Rough figures, taken from calculations and perturbed at random

Formula & Space group & Case & Method & Remark & Result \\
\hline
4H-SiC & P63mc & N_C-H_i complex & approximate HSE06 & - & binding energy (positive if they attract) (N_C(+1) + H_i(+1) → N_C–H_i(+2)) -0.17 eV \\
wurtzite AlN & - & complex of a Ca atom occupying an Al site and a missing N atom & approximate HSE06 & - & binding energy (positive if they attract) (Fermi level at mid-gap) 1.73 eV \\
diamond cubic Si & - & Cu_i defect in the first coordination shell of a single C atom replacing Si & approximate HSE06 & - & binding energy for E_F pinned at the valence band's top -0.12 eV \\
bixbyite In2O3 & - & complex of a Zn atom occupying an In site and Zr substituting for In & approximate HSE06 & - & binding energy (positive if they attract) (Zn_In(-1) + Zr_In(+1) → Zn_In–Zr_In(0)) 0.51 eV \\
cubic GaAs & - & Cu_Ga-Te_As complex & approximate HSE06 & - & complex binding energy for total charge -1 0.53 eV \\
romarchite (SnO) & - & 1NN complex of substitutional Y on the Sn site with Y substituting for Sn & approximate HSE06 & - & neutral complex dissociation energy 0.27 eV \\
diamond & - & As substituting for C next to N in place of one C atom & approximate HSE06 & - & binding energy associated with As_C(+1) + N_C(0) → As_C–N_C(+1) 0.52 eV \\
hexagonal GaN & - & magnesium atom occupying a gallium site paired with a gallium vacancy & approximate HSE06 & Mg_Ga–v_Ga can rearrange into a lower defect & fixed-charge binding energy for Mg_Ga(-1) + v_Ga(-2) → Mg_Ga–v_Ga(-3) -0.59 eV \\